| crystal | symmetry | system | theory | remark | result |
|---|---|---|---|---|---|
| CaSiN2 | P21/c | (010) surface | ML-DFT (r2SCAN) | - | surface energy 1.34 J/m2 |
| Ca3Zn3P4 | I4/m | P vacancy, under the most favorable growth conditions for the defect | ML-r2SCAN with HSE06 band edges | further charges may be stable | formation energy with the Fermi level at midgap 1.67 eV |
| Nd2RhN2 | I4/mmm | - | ML-DFT (r2SCAN) | - | shear modulus 68 GPa |
| cobalt | P63/mmc | dilute substitutional B dopant | ML-r2SCAN+rVV10 | - | heat of solution with respect to the pure elemental solute 0.50 eV |
| a-Zn0.64Sr0.18Ge0.18O1.18 | - | - | ML-r2SCAN with HSE06's shift | a learned potential made the glass; this method failed a lab check | predicted E_Tauc 2.94 eV |
| Y4AsP2 | Cmcm | - | ML-DFT (r2SCAN) | - | formation energy from the elements -1.57 eV atom⁻¹ |
| BaLaCu4 | P6/mmm | (11-22) surface | ML-DFT (r2SCAN) | - | work function Φ 2.75 eV |
| MoRhGaC | P4/mmm | - | ML-DFT (r2SCAN) | - | B0 246 GPa |